Machine-learning estimates, not calculations

Compound & Functional & Remark & Ideal work of separation [J/m2] \\
\hline
TaN(10$\bar{1}$0) (P$\bar{6}$2m)/Zr$_{2}$Ni(110) stack & ML-predicted r2SCAN+rVV10 & - & 5 \\
PtSn(10$\bar{1}$1)/SiTe$_{2}$(10$\bar{1}$0) stack & ML-predicted r2SCAN+rVV10 & - & 1.6 \\
MoN(10$\bar{1}$0)/ilmenite-type CaSnO$_{3}$(01$\bar{1}$2) stack & ML-predicted r2SCAN+rVV10 & this method failed a lab check: work of separation & 2.5 \\
GaAs(110)/SrSnO$_{3}$(001) stack & ML-predicted r2SCAN+rVV10 & - & 1.5 \\
Pt(100)/TiSe$_{2}$(0001) stack & ML-predicted r2SCAN+rVV10 & - & 1.5 \\
PrCd(100)/BaSiO$_{3}$(001) stack & ML-predicted r2SCAN+rVV10 & this method failed a lab check: work of separation & 0.9 \\
Fm-3m ZrB12(110) on P63/mmc V2AlC(0001) & ML-predicted r2SCAN+rVV10 & - & 5.2 \\
Fm-3m Yb(110) on P-3m1 Sm2O2Se(01-11) & ML-predicted r2SCAN+rVV10 & this method failed a lab check: work of separation & 1.6 \\
Mo(110)/GdTaO$_{4}$(010) stack & ML-predicted r2SCAN+rVV10 & this method failed a lab check: work of separation & 1.6 \\
Li$_{3}$N(10$\bar{1}$0)/Cd$_{2}$GeAs$_{4}$(001) stack & ML-predicted r2SCAN+rVV10 & - & 0.6 \\
PdCoO$_{2}$(0001)/Ge(110) stack & ML-predicted r2SCAN+rVV10 & this method failed a lab check: work of separation & 4 \\
BaSnO$_{3}$(100)/CaPtO$_{3}$(010) stack & ML-predicted r2SCAN+rVV10 & - & 1.6 \\